Machine-learning estimates, not calculations

compound & functional & remark & work of separation [J/m²] \\
\hline
I41/a BaWO4(101) on I4/mmm KrF2(101) & ML-estimated r2SCAN+rVV10 & - & 0.25 \\
Ar(110)/MgSiN$_2$(010) & ML-estimated r2SCAN+rVV10 & - & 0.16 \\
R-3m PdCoO2(01-12) on Fd-3m Fe3O4(100) & ML-estimated r2SCAN+rVV10 & - & 2.49 \\
Fm-3m Ca(110) on I-42d CuGaS2(101) & ML-estimated r2SCAN+rVV10 & this method failed a lab check: work of separation & 2.23 \\
P6/mmm AlB2(10-12) on P42/mnm CrO2(100) & ML-estimated r2SCAN+rVV10 & - & 3.23 \\
TiN(001) on fluorite-structured NiSi$_2$(111) & ML-estimated r2SCAN+rVV10 & this method has passed no lab check, and failed one on pairs that react & 1.7 \\
Ag(110)/ZrC(100) & ML-estimated r2SCAN+rVV10 & - & 1.56 \\
YZn(100)/ScPt$_3$(100) & ML-estimated r2SCAN+rVV10 & - & 4.44 \\